All results below come from a machine-learned surrogate that estimates what the named method would give; none is a calculation or measurement. Some random noise has been added.

Our ML-predicted HSE06 estimate of the neutral binding energy (referenced to the two isolated neutral defects, positive if pairing is favoured) for the V_Si defect as a nearest neighbour of the Sc-on-Si substitution in SiGe is about 2.4 eV.
Method: ML-predicted HSE06; property: neutral-pair binding energy; structure: an extra F atom between lattice sites and a substitutional Pd atom side by side in Si (Fd-3m); value: 1.36 eV.
We report the ML-predicted HSE06 neutral-pair binding energy (positive when the pair is more stable than its separate neutral parts) for H substituting for Si as a nearest neighbour of the Ni_Si substitutional defect in Si (Fd-3m) as about 1.4 eV.
If ML-predicted HSE06 is used for the Zr interstitial held at the vacancy-centred InV cluster in germanium, the resulting neutral-interstitial binding energy is 2.7 eV.
Modelling a substitutional Mn atom paired with a single Pd interstitial at nearest-neighbour distance in Si (Fd-3m) with ML-predicted HSE06, one finds that the pair dissociation energy (energy needed to split the neutral pair into isolated neutral defects) is 1.82 eV.
With the ML-predicted HSE06 functional, the neutral-pair binding energy (positive when the pair is more stable than its separate neutral parts) for Hf at a site normally held by Ge and the C-on-Ge substitution in adjacent positions in the SiGe, ordered as zinc blende (the real alloy is random) lattice works out to about 0.6 eV.
Result for the Ga_Si substitutional defect adjacent to the Sc_Si substitutional defect in SiGe (F-43m) (remark: all defects neutral), ML-predicted HSE06 level, defect-defect binding energy: 0.5 eV.
Question: For substitutional Mn on the Si site next to one Sb atom in place of a host Ge atom in SiGe, what is the pair binding energy (neutral charge states, negative if unbound) in ML-predicted HSE06? Answer: about 1.76 eV.
When the NV cluster in silicon after capturing a single Hf interstitial (remark: all defects neutral) is treated with ML-predicted HSE06, the interstitial-to-cluster binding energy is 4.7 eV.
The complex binding energy (sum of the two neutral formation energies minus that of the neutral pair) that ML-predicted HSE06 assigns to an extra F atom between lattice sites directly beside an extra F atom between lattice sites in SiGe (F-43m) is 1.36 eV.
We report the ML-predicted HSE06 interstitial-to-cluster binding energy for the defect in Si made by adding one Ti atom in an interstitial position to the SeV cluster (remark: all defects neutral) as 2.93 eV.
Question: For a vacant site bordered by one S and one Ga in substitutional positions in Si (Fd-3m), what is the total neutral-cluster binding energy in ML-predicted HSE06? Answer: 4.18 eV.
Going by ML-predicted HSE06, the complex binding energy (sum of the two neutral formation energies minus that of the neutral pair) for the 1NN complex of substitutional Au on the Ge site with the Pt interstitial in germanium should be 1.1 eV.
The entry for N substituting for Ge in the first coordination shell of vanadium on the Ge sublattice in SiGe, ordered as zinc blende (the real alloy is random) records the ML-predicted HSE06 pair binding strength (energy by which the neutral pair lies below its separate neutral constituents) as 0.9 eV.
Next is the F_Ge substitutional defect paired with substitutional Ag at nearest-neighbour distance in germanium, where ML-predicted HSE06 puts the neutral-state binding energy at 2.1 eV.
The entry for a pair of adjacent defects in SiGe, ordered as zinc blende (the real alloy is random) comprising Re on the Ge sublattice and the Ni_Si substitutional defect (remark: all defects neutral) records the ML-predicted HSE06 defect-pair binding energy as about 0.8 eV.
Here the interstitial trapping energy for Si containing one W atom in an interstitial position attached to the dopant-decorated vacancy CV (remark: all defects neutral) is given by ML-predicted HSE06 as 4.24 eV.
